Formula, Space group, System, Theory, Remark, Result
La2GeSi, P21/m, -, ML-r²SCAN, -, cohesive energy per atom 4.99 eV atom⁻¹
TiTaMo6, Amm2, -, ML-r²SCAN, -, lowest plasmon excitation energy 11.2 eV
RbTaNb2O8, Cmcm, -, ML-r²SCAN+U, -, upper limit of the phonon spectrum 1022 cm^-1
CaBi2Te4, R-3m, -, ML-r²SCAN + SOC, -, hole-band spin splitting 0.00 meV
Ba6LaMn(BO3)6, P-1, -, ML-r²SCAN+U, -, Young's modulus 91 GPa
CaZn2Al3, P6/mmm, -, ML-r²SCAN, -, bulk modulus of elasticity 70 GPa
Ca3MoN4, Pnma, -, ML-r²SCAN, -, crystallographic density Dx 3.58 g/cm3
BaAsSi4, Cmcm, -, ML-r²SCAN, -, interconnect figure of merit ρλ 26.1 ×10⁻¹⁶ Ω m²
Ba2PdAu3Bi4, P-4m2, -, ML-r²SCAN+rVV10, -, solar absorptance at zero transmittance 44.8 %
ZrO2(11-1) [P21/c] with a Cr3C(011) [Pnma] overlayer, -, -, ML-r²SCAN+rVV10, -, d_min (film–substrate) 1.91 angstrom
NiPuF6, R-3, -, ML-r²SCAN+U, -, highest Γ-point LO phonon wavenumber 591 cm^-1
BiLaO3, Pnma, -, ML-r²SCAN, -, hole polaron coupling constant (Froehlich alpha) 3.5
Ir(001)/Sr-terminated SrHfO3(101) interface, -, -, ML-r²SCAN+rVV10, this method failed a lab check, interfacial work of adhesion (bounded above by 2γ of the metal) 1.49 J/m^2
AlTiPO6, P63/mmc, -, ML-r²SCAN+U, -, crystallographic density Dx 3.36 g/cm3
"InxGa1−xSb (x = 0.125)/AlxGa1−xSb (x = 0.0625) heterojunction, (001) orientation, at the in-plane lattice constant of InAs", -, -, ML-HSE06 + SOC, -, estimated band gap of In0.125Ga0.875Sb 0.463 eV
CaTh(PO4)2, P21, -, ML-r²SCAN, -, hydrostatic pressure coefficient of the energy gap 42 meV/GPa
Ca2VMoRh2, Cmm2, -, ML-r²SCAN, -, intensity reflection coefficient at 450 nm 52.9 %
Pd8Ga2As, P4/mmm, -, ML-r²SCAN, -, smallest principal plasma frequency 3.45 eV
La2GdAuO6, I-4, absolute temperature 300 K, ML-r²SCAN, -, lattice thermal diffusivity (D_lat) 1.79 mm²/s
InTa3(AsO4)6, Pc, -, ML-r²SCAN shifted to the HSE06 gap, -, birefringence in the long-wavelength limit 0.0130
KNaCuSi4O10, P-1, -, ML-r²SCAN+rVV10, -, energy of formation including the spin-orbit interaction -2.66 eV atom⁻¹
"Pd2Ge(10-11) [P-62m] with a SrSn(010) [Cmcm] overlayer, coincidence cell 2", -, -, ML-r²SCAN+rVV10, -, work function of SrSn minus that of Pd2Ge -2.63 eV
CsCrPtI6, P312, -, ML-r²SCAN+rVV10, -, crystallographic density Dx 4.96 g/cm3
Ga2Ge7, Pmma, -, ML-r²SCAN, -, interband ε2 at 3 eV 21.7